Output of a DFT surrogate (not calculations).

[ML-DFT (r2SCAN)] a-Si30.1Al10.6O26.1N33.2 (remark: a learned potential made the glass): ε(0) = 7.6
[ML-DFT (r2SCAN)] a-In26.5Zr5.1Ga5.1Al2.3O61 (remark: a learned potential made the glass): ε(0) = 16.2
[ML-DFT (r2SCAN)] a-Ge12.6Zr12.6Si3.9W3.2O67.7 (remark: a learned potential made the glass): ε(0) = 10.7
[ML-DFT (r2SCAN)] a-Si30.3B7.8Al2.9O24.2N34.9 (remark: a learned potential made the glass): ε(0) = 6.40
[ML-DFT (r2SCAN)] amorphous Ti78Si17Zr5 oxide (remark: a learned potential made the glass): ε(0) = 21.8
[ML-DFT (r2SCAN)] amorphous Mg77Al23 oxide (remark: a learned potential made the glass): ε(0) = 9.6
[ML-DFT (r2SCAN)] amorphous Sn58Zn21Al14Nb7 oxide (remark: a learned potential made the glass): ε(0) = 14.5
[ML-DFT (r2SCAN)] a-Hf30.5Ta1.3Zr1.3O66.9 (remark: a learned potential made the glass): ε(0) = 19.6
[ML-DFT (r2SCAN)] a-AlSbPS (atomic ratio Al:Sb:P:S = 16:20:17:47) (remark: a learned potential made the glass): ε(0) = 15.9
[ML-DFT (r2SCAN)] a-Ti16.7Hf8.3Zr8.3O66.7 (remark: a learned potential made the glass): ε(0) = 25.1
[ML-DFT (r2SCAN)] a-PbPSe (atomic ratio Pb:P:Se = 21:23:56) (remark: a learned potential made the glass): ε(0) = 19.4
[ML-DFT (r2SCAN)] amorphous As49Ti31Te16Hf4 oxide (remark: a learned potential made the glass): ε(0) = 15.2
[ML-DFT (r2SCAN)] a-Ca19.3La14.8Nb7O58.9 (remark: a learned potential made the glass): ε(0) = 19.9
[ML-DFT (r2SCAN)] a-Zr16.4Ta14.5O69.1 (remark: a learned potential made the glass): ε(0) = 21.5
[ML-DFT (r2SCAN)] a-Y30Al10O60 (remark: a learned potential made the glass): ε(0) = 16.3
[ML-DFT (r2SCAN)] amorphous Sb49S51 (remark: a learned potential made the glass): ε(0) = 23.7
[ML-DFT (r2SCAN)] a-Si24.8La14O42.2N19 (remark: a learned potential made the glass): ε(0) = 13.5
[ML-DFT (r2SCAN)] a-Zr26.17Si6.71Ba0.67O66.44 (remark: a learned potential made the glass): ε(0) = 18.4
[ML-DFT (r2SCAN)] a-Si23.5Sn8.2Zn2.4O65.9 (remark: a learned potential made the glass): ε(0) = 5.94
[ML-DFT (r2SCAN)] a-Si20Hf13.6Ge4.1O36.1N26.2 (remark: a learned potential made the glass): ε(0) = 11.3
[ML-DFT (r2SCAN)] amorphous Zr80Fe20 oxide (remark: a learned potential made the glass): ε(0) = 22.7
[ML-DFT (r2SCAN)] a-Si26Ba10.5La2.3O51.4N9.8 (remark: a learned potential made the glass): ε(0) = 9.5
[ML-DFT (r2SCAN)] a-SiAsSbSe (atomic ratio Si:As:Sb:Se = 35:26:5:34) (remark: a learned potential made the glass): ε(0) = 10.0
[ML-DFT (r2SCAN)] a-LaGeS (atomic ratio La:Ge:S = 35:13:52) (remark: a learned potential made the glass): ε(0) = 22.6
[ML-DFT (r2SCAN)] a-Si27Hf6.3O66.7 (remark: a learned potential made the glass): ε(0) = 5.23
[ML-DFT (r2SCAN)] a-Ta15.4Ge8.5Zn5.9Zr2.9O67.3 (remark: a learned potential made the glass): ε(0) = 14.7
[ML-DFT (r2SCAN)] a-Al23.2Hf18.3O32.8N25.7 (remark: a learned potential made the glass): ε(0) = 15.7
[ML-DFT (r2SCAN)] a-AsSbSeS (atomic ratio As:Sb:Se:S = 42:4:14:40) (remark: a learned potential made the glass): ε(0) = 11.0
[ML-DFT (r2SCAN)] a-TeS (atomic ratio Te:S = 35:65) (remark: a learned potential made the glass): ε(0) = 14.6
[ML-DFT (r2SCAN)] a-Hf26.1Y8.7O65.2 (remark: a learned potential made the glass): ε(0) = 19.3
[ML-DFT (r2SCAN)] a-Bi24Al7.7W5.2O63.1 (remark: a learned potential made the glass): ε(0) = 21.0
[ML-DFT (r2SCAN)] amorphous Cu54Ba46 oxide (remark: a learned potential made the glass): ε(0) = 14.2